Within ML-r2SCAN with HSE06 band edges, antisite titanium on the boron sublattice in Ti6O9(BO3)N (P-6) (under the most favorable growth conditions for the defect) (remark: further charges may be stable) is found to have a formation energy for E_F in the middle of the band gap of -0.1 eV.
Within ML-r2SCAN+rVV10, ordered UTl3Sn0.5Ge1.5S6 (C2) is found to have an average electron effective mass of 5 m_e.